NiAl(110) on Mo2N(100) (anti-anatase structure) by ML-r²SCAN+rVV10 (remark: this method failed a lab check) => interfacial work of separation 3.09 J m⁻²
TiN(001)/rhombohedral MoB2-type MoB$_2$(01−12) interface by ML-r²SCAN+rVV10 (remark: this method failed a lab check) => interfacial work of separation 2.34 J m⁻²
Ir(111) on VB(101) (CrB structure) by ML-r²SCAN+rVV10 (remark: this method failed a lab check) => interfacial work of separation 5.01 J m⁻²
CuZn(110)/wurtzite-type AlN(10−10) interface by ML-r²SCAN+rVV10 (remark: this method failed a lab check) => interfacial work of separation 1.94 J m⁻²
La(111) on IrSi(011) (MnP structure) by ML-r²SCAN+rVV10 (remark: this method failed a lab check) => interfacial work of separation 3.46 J m⁻²
TiN(001)/SrO-terminated cubic perovskite-type SrTiO$_3$(001) interface by ML-r²SCAN+rVV10 (remark: this method failed a lab check) => interfacial work of separation 0.78 J m⁻²
Sb(0001) on Pt2Si(100) (ThH2 structure) by ML-r²SCAN+rVV10 (remark: this method failed a lab check) => interfacial work of separation 1.32 J m⁻²
Ag(001)/X1 oxyorthosilicate-type La$_2$SiO$_5$(−101) interface by ML-r²SCAN+rVV10 (remark: this method failed a lab check) => interfacial work of separation 0.73 J m⁻²
Tl(0001)/TaN-terminated ε-Fe2N-type Ta$_2$N(10−11) interface by ML-r²SCAN+rVV10 (remark: this method failed a lab check) => interfacial work of separation 1.32 J m⁻²
CuZn(110) on KBr(110) (rock salt structure) by ML-r²SCAN+rVV10 (remark: this method failed a lab check) => interfacial work of separation 0.36 J m⁻²
TiN(001)/Mn5Si3-type Ti$_5$Si$_3$(10−10) interface by ML-r²SCAN+rVV10 (remark: this method failed a lab check) => interfacial work of separation 2.02 J m⁻²
NiAl(110) on PbO(001) (litharge structure) by ML-r²SCAN+rVV10 (remark: this method failed a lab check) => interfacial work of separation 0.55 J m⁻²
TiN(001)/Mo-terminated tungsten carbide-type MoC(0001) interface by ML-r²SCAN+rVV10 (remark: this method failed a lab check) => interfacial work of separation 2.71 J m⁻²
W(110)/ZrO$_2$(100) (polar orthorhombic hafnia type) interface by ML-r²SCAN+rVV10 (remark: this method failed a lab check) => interfacial work of separation 2.25 J m⁻²
Cr(110) on HfGeO4(001) (scheelite structure) by ML-r²SCAN+rVV10 (remark: this method failed a lab check) => interfacial work of separation 2.31 J m⁻²
K(110) on SrF2(110) (fluorite structure) by ML-r²SCAN+rVV10 (remark: this method failed a lab check) => interfacial work of separation 0.34 J m⁻²
Ca(111)/TiO2-terminated cubic perovskite-type BaTiO$_3$(001) interface by ML-r²SCAN+rVV10 (remark: this method failed a lab check) => interfacial work of separation 2.51 J m⁻²
Ag(001)/rock salt-type TaC(110) interface by ML-r²SCAN+rVV10 (remark: this method failed a lab check) => interfacial work of separation 2.54 J m⁻²
Cu(111)/fluorite-type PbF$_2$(110) interface by ML-r²SCAN+rVV10 (remark: this method failed a lab check) => interfacial work of separation 0.53 J m⁻²
Ir(001)/rock salt-type TiC(001) interface by ML-r²SCAN+rVV10 (remark: this method failed a lab check) => interfacial work of separation 4.06 J m⁻²
Zr(0001)/S-terminated 211 MAX-type Ti$_2$SC(0001) interface by ML-r²SCAN+rVV10 (remark: this method failed a lab check) => interfacial work of separation 3.71 J m⁻²
Ir(111) on Ta2C(0001) (anti-CdI2 structure) by ML-r²SCAN+rVV10 (remark: this method failed a lab check) => interfacial work of separation 6.51 J m⁻²
Au(001)/fluorite-type SrF$_2$(110) interface by ML-r²SCAN+rVV10 (remark: this method failed a lab check) => interfacial work of separation 0.46 J m⁻²
W(110)/tugarinovite-type MoO$_2$(−101) interface by ML-r²SCAN+rVV10 (remark: this method failed a lab check) => interfacial work of separation 3.02 J m⁻²
Cu$_3$Au(111)/orthorhombic perovskite-type LaGaO$_3$(010) interface by ML-r²SCAN+rVV10 (remark: this method failed a lab check) => interfacial work of separation 1.82 J m⁻²
Tl(0001)/orthorhombic perovskite-type NaTaO$_3$(010) interface by ML-r²SCAN+rVV10 (remark: this method failed a lab check) => interfacial work of separation 0.40 J m⁻²
Pb(001)/Zr-terminated orthorhombic perovskite-type SrZrO$_3$(101) interface by ML-r²SCAN+rVV10 (remark: this method failed a lab check) => interfacial work of separation 0.54 J m⁻²
Os(0001) on CaO(001) (rock salt structure) by ML-r²SCAN+rVV10 (remark: this method failed a lab check) => interfacial work of separation 0.97 J m⁻²
Co(0001)/C-terminated antiperovskite-type Ti$_3$AlC(111) interface by ML-r²SCAN+rVV10 (remark: this method failed a lab check) => interfacial work of separation 4.64 J m⁻²
Y(0001)/X2 oxyorthosilicate-type Y$_2$SiO$_5$(001) interface by ML-r²SCAN+rVV10 (remark: this method failed a lab check) => interfacial work of separation 1.59 J m⁻²
Mo(110)/rock salt-type NbC(001) interface by ML-r²SCAN+rVV10 (remark: this method failed a lab check) => interfacial work of separation 3.81 J m⁻²
TiAl(101)/B-type pentoxide-type Ta$_2$O$_5$(100) interface by ML-r²SCAN+rVV10 (remark: this method failed a lab check) => interfacial work of separation 1.89 J m⁻²